These calculated values have been blurred a little, so none is exact

Crystal & Space group & System & Method & Result \\
\hline
cubic O$_3$Y$_2$ & Ia$\bar{3}$, #206 & $\mathrm{V_{O}}$–$\mathrm{V_{Y}}$ center & approximate hybrid DFT (HSE06) & (2−/3−) level relative to the valence band maximum 5.37 eV \\
4H-SiC & P63mc & F on C's site next to P on Si's site & approximate hybrid DFT (HSE06) & (+/0) level relative to the valence band maximum 2.6 eV \\
alpha-Al2O3 & R-3c & Hf on Al's site next to Zr on Al's site & approximate hybrid DFT (HSE06) & (0/−) level relative to the valence band maximum 6.93 eV \\
low quartz (O$_2$Si) & - & $\mathrm{Mg_{Si}}$–$\mathrm{V_{O}}$ center & approximate hybrid DFT (HSE06) & (+/0) level relative to the valence band maximum 2.16 eV \\